Machine-learning estimates for materials that may not exist (not first-principles results):

According to ML-DD-RSH-CAM, In on Sn's site in SnMgF6 [R-3] (remark: further charges may be stable) has a (+1/0) defect level above the top of the valence band of 3.1 eV.
At the ML-HSE06 hybrid DFT level, O on P's site in NaP5 [Pnma] (remark: further charges may be stable) shows a (+1/0) defect level above the top of the valence band of 0.9 eV.
At the ML-r2SCAN with HSE06 band edges level, interstitial N in YN [Fm-3m] (remark: further charges may be stable) shows a (+1/0) defect level above the top of the valence band of 0.6 eV.
At the ML-r2SCAN with HSE06 band edges level, interstitial O in Y2C2O7 [P21/c] (remark: further charges may be stable) shows a (+1/0) defect level above the top of the valence band of 0.9 eV.
According to ML-HSE06 hybrid DFT, a nitrogen substitutional on germanium in GeO [P4/nmm] (remark: further charges may be stable) has a (+1/0) defect level above the top of the valence band of 0.1 eV.
At the ML-r2SCAN with HSE06 band edges level, C on N's site in Mg3MoN4 [Pmn21] (remark: further charges may be stable) shows a (+1/0) defect level above the top of the valence band of 0.9 eV.
According to ML-r2SCAN+rVV10 with HSE06 band edges, the hydrogen interstitial in TaCl₄ [C2/m] (remark: further charges may be stable) has a (+1/0) defect level above the top of the valence band of 1.2 eV.
At the ML-r2SCAN with HSE06 band edges level, Nb on Ti's site in Y2ZnTiO6 [P-4m2] (remark: further charges may be stable) shows a (+1/0) defect level above the top of the valence band of 3.8 eV.
At the ML-HSE06 hybrid DFT level, interstitial gallium in GaP [P6₃mc] (remark: further charges may be stable) shows a (+1/0) defect level above the top of the valence band of 2.2 eV.
According to ML-HSE06 hybrid DFT, interstitial oxygen in Sn₃GeO₈ [Immm] (remark: further charges may be stable) has a (+1/0) defect level above the top of the valence band of 0.7 eV.
According to ML-r2SCAN with HSE06 band edges, a chlorine substitutional on oxygen in SrNb₂O₆ [P2₁/c] (remark: further charges may be stable) has a (+1/0) defect level above the top of the valence band of 4.1 eV.
At the ML-HSE06 hybrid DFT level, interstitial Ga in Al6Ga9Sb5P20 [P-1] (remark: further charges may be stable) shows a (+1/0) defect level above the top of the valence band of 1.2 eV.